Surrogate-model predictions

With ML-estimated r2SCAN+rVV10, we obtain for ZrTe₃ (001) on a trigonal GeO₂ (101̄0) substrate (remark: this method failed a lab check: work of separation) a work of separation of 0.53 J/m². With ML-estimated r2SCAN+rVV10, we obtain for P4/mmm Sr2Nb5O9(001) on F-43m BeTe(110) (remark: this method failed a lab check: work of separation) a work of separation of 0.82 J/m².